# Neural-network predictions for known or invented materials (not first-principles results)

With ML-r2SCAN+rVV10, we obtain for C15H13N3 in P-1 a shear modulus μ of 5 GPa.

Calculations on BInNb$_{2}$ in #63 with ML-r²SCAN yield a shear modulus μ of 88 GPa.

Calculations on Ca$_{5}$P$_{2}$Sb in #140 with ML-r2SCAN+rVV10 yield a shear modulus μ of 36 GPa.

Calculations on LaCuGe3 in I4mm with ML-r²SCAN yield a shear modulus μ of 31 GPa.

Calculations on Cu$_{3}$Rb$_{9}$S$_{10}$Ta$_{2}$Te$_{4}$ in #2 with ML-r2SCAN+rVV10 yield a shear modulus μ of 7 GPa.

With ML-r²SCAN, we obtain for Ca$_{2}$NiO$_{6}$Pd in #12 a shear modulus μ of 51 GPa.

Calculations on PtTi5O12 in F222 with ML-r²SCAN yield a shear modulus μ of 67 GPa.

Calculations on ScRhGa3 in Pm-3m with ML-r²SCAN yield a shear modulus μ of 60 GPa.